A fitted model's guesses (not calculations):

With ML-r²SCAN+rVV10, we obtain for K2PbF4 (potassium lead fluoride) (space group Cmmm, #65) an electron mass (along c) of 0.65 m_e.
With ML-r²SCAN+rVV10, we obtain for TaTl3CoO5 (space group I-4m2) an electron mass (along c) of 0.63 m_e.
With ML-r²SCAN+rVV10, we obtain for GdIn3O6 (space group P21/c) an electron mass (along c) of 0.30 m_e.
With ML-r²SCAN+rVV10, we obtain for Bi6SiTe10 (space group R-3m, #166) an electron mass (along c) of 1.39 m_e.
Calculations on Co3Cu3MnO16PdTe2 (space group P-1, #2) with ML-r²SCAN+U yield an electron mass (along c) of 6.5 m_e.
Calculations on O40P8ThU7 (space group P2_12_12_1, #19) with ML-r²SCAN+U yield an electron mass (along c) of 21.0 m_e.
Calculations on TaP2O6 (space group C2/c) with ML-r²SCAN+U yield an electron mass (along c) of 1.91 m_e.
Calculations on Rb6Ba3CaSe7O22 (space group P1) with ML-r²SCAN yield an electron mass (along c) of 3.1 m_e.
With ML-r²SCAN+rVV10, we obtain for Ga2In4S3Se6 (space group Imm2, #44) an electron mass (along c) of 0.196 m_e.
With ML-r²SCAN, we obtain for Lu7Zr4BiO20 (space group Cmcm) an electron mass (along c) of 1.81 m_e.
Calculations on Rb2Sr(RuO3)2 (space group R-3m) with ML-r²SCAN yield an electron mass (along c) of 33 m_e.
Calculations on C16H8Te3 (space group Pmn2_1, #31) with ML-r²SCAN+rVV10 yield an electron mass (along c) of 1.80 m_e.
With ML-r²SCAN+rVV10, we obtain for FHI2Ra2 (space group P-4m2, #115) an electron mass (along c) of 0.79 m_e.
Calculations on Rb2Li2ZrO4 (space group C222) with ML-r²SCAN+rVV10 yield an electron mass (along c) of 0.57 m_e.
With ML-r²SCAN, we obtain for Cs2PbW3O12 (cesium lead tungsten oxide) (space group R-3m, #166) an electron mass (along c) of 1.12 m_e.
With ML-r²SCAN, we obtain for Ba10N5BrF4 (space group R-3m) an electron mass (along c) of 1.05 m_e.
With ML-r²SCAN+U, we obtain for Mg2Ba3S8 (magnesium barium sulfide) (space group P6_3mc, #186) an electron mass (along c) of 2.23 m_e.
With ML-r²SCAN, we obtain for Ca2Ni3Ag10F20 (calcium nickel silver fluoride) (space group Pbam, #55) an electron mass (along c) of 0.51 m_e.
Calculations on In2MgO8Si2 (space group Pnma, #62) with ML-r²SCAN yield an electron mass (along c) of 0.41 m_e.
With ML-r²SCAN+rVV10, we obtain for PbY2S4 (lead yttrium sulfide) (space group Cmcm, #63) an electron mass (along c) of 1.98 m_e.
Calculations on Cs3NbSe4 (space group Pnma) with ML-r²SCAN yield an electron mass (along c) of 3.2 m_e.
With ML-r²SCAN, we obtain for Co4CsFr8H24Rb3 (space group R3m, #160) an electron mass (along c) of 1.17 m_e.
Calculations on Zr2Rh2AlSb (space group I-42d) with ML-r²SCAN yield an electron mass (along c) of 0.99 m_e.
With ML-r²SCAN+U, we obtain for F4KN (space group Pnma, #62) an electron mass (along c) of 7.3 m_e.
Calculations on Cs2F3K5O2 (space group I4/mmm, #139) with ML-r²SCAN+rVV10 yield an electron mass (along c) of 0.51 m_e.
With ML-r²SCAN, we obtain for SrScCuS3 (strontium scandium copper sulfide) (space group Pnma, #62) an electron mass (along c) of 2.01 m_e.
With ML-r²SCAN, we obtain for AgTiVO5 (silver titanium vanadium oxide) (space group P2_1/m, #11) an electron mass (along c) of 2.9 m_e.
With ML-r²SCAN, we obtain for Rb2CdNp3O12 (rubidium cadmium neptunium oxide) (space group C2/c, #15) an electron mass (along c) of 26.8 m_e.
With ML-r²SCAN+rVV10, we obtain for C2FHgKN2 (space group Cmcm, #63) an electron mass (along c) of 1.17 m_e.
Calculations on CsNaMg2P2 (space group P4mm) with ML-r²SCAN+rVV10 yield an electron mass (along c) of 0.35 m_e.
With ML-r²SCAN+rVV10, we obtain for Sr2ZnHfSe5 (strontium zinc hafnium selenide) (space group Cmc2_1, #36) an electron mass (along c) of 1.08 m_e.
With ML-r²SCAN+U, we obtain for RaMoO3 (radium molybdenum oxide) (space group R-3m, #166) an electron mass (along c) of 5.4 m_e.